Machine-learning estimates, not calculations

At the estimated r2SCAN+rVV10 level, a Cu(100)/Hf(101̄0) stack shows an interfacial work of separation of 3.74 J/m^2. At the estimated r2SCAN+rVV10 level, R-3 MgPSe3(0001) on P21/m PbTi3O7(001) shows an interfacial work of separation of 0.4 J/m^2. According to estimated r2SCAN+rVV10, a TaB(001)/Pd₃S(001) stack has an interfacial work of separation of 4.43 J/m^2. At the estimated r2SCAN+rVV10 level, a HoMg(100)/La₂Si₂O₇(011) stack (remark: this method failed a lab check: work of separation) shows an interfacial work of separation of 1.77 J/m^2. According to estimated r2SCAN+rVV10, a Be(0001)/NbSb₂(001) stack has an interfacial work of separation of 2.7 J/m^2. At the estimated r2SCAN+rVV10 level, P4/mmm TiAlN2(110) [rock salt (100)] on P4/nmm ZrSiSe(001) shows an interfacial work of separation of 0.84 J/m^2. According to estimated r2SCAN+rVV10, a LaRu₂(111)/Ti₂C(111) stack has an interfacial work of separation of 3.27 J/m^2. According to estimated r2SCAN+rVV10, a MoP₂(111)/ε-GaSe(0001) stack (remark: this method failed a lab check: work of separation) has an interfacial work of separation of 0.32 J/m^2. At the estimated r2SCAN+rVV10 level, a Ti₅Si₃(101̄0)/KZnF₃(100) stack (remark: this method failed a lab check: work of separation) shows an interfacial work of separation of 2.44 J/m^2. According to estimated r2SCAN+rVV10, a LaCuO₃(112̄0)/BiI₃(011̄2) stack (remark: this method failed a lab check: work of separation) has an interfacial work of separation of 0.4 J/m^2. At the estimated r2SCAN+rVV10 level, Fm-3m K2O(111) on F-43m GaSb(111)A shows an interfacial work of separation of 1.03 J/m^2. According to estimated r2SCAN+rVV10, Pbam Ti9Se2(010) on Fm-3m Ca(111) has an interfacial work of separation of 1.6 J/m^2.